A fitted model's guesses for known or invented materials:

compound  space group  theory  Debye temp. (from avg. phonon frequency) [K]
NaCO2As3  P21/c, monoclinic  ML-r²SCAN  624
RbBeH2  Pnma, orthorhombic  ML-r²SCAN  1221
Sr3ZnCd2S3O3  P4212, tetragonal  ML-r²SCAN  398
Ag2CdSiSe4  I-42m, tetragonal  ML-r²SCAN  284
Cs2Al2C3O10  Fdd2, orthorhombic  ML-r²SCAN  1055
Rb3LaScF9  I4/mmm, tetragonal  ML-r²SCAN  388
H2Nb3O5Br7  C2/c, monoclinic  ML-r²SCAN  774
Sm3CuGeS7  R-3  ML-r²SCAN  383
BaBiO(InO3)  I-4  ML-r²SCAN  489
CaLa2Sm2Y2PdO13  P21/c, monoclinic  ML-r²SCAN+U  576
YSc(PO4)2  I-4m2  ML-r²SCAN  942
SrCuP2O7  P-1  ML-r²SCAN  914
Ag2MgSnS4  C2/c, monoclinic  ML-r²SCAN  348
MgIn2Se4  I4mm, tetragonal  ML-r²SCAN+rVV10  282
BaAl2  C2/c  ML-r²SCAN  305
ordered Sc0.125Al0.875IN2  Cmcm, orthorhombic  ML-r²SCAN  797